crystal & space group & method & conduction-band spin splitting Δc [meV] \\
\hline
Cs2PtCl3F & Amm2 & ML-r2SCAN + spin-orbit coupling & 0.1 \\
K2SrGeO4 & I-4, #82 & ML-r2SCAN + spin-orbit coupling & 0.0 \\
SrTlAlF6 & P312 & ML-r2SCAN + spin-orbit coupling & 9.2 \\
GaSi3P2N7 & Cmcm, #63 & ML-r2SCAN + spin-orbit coupling & 0.0 \\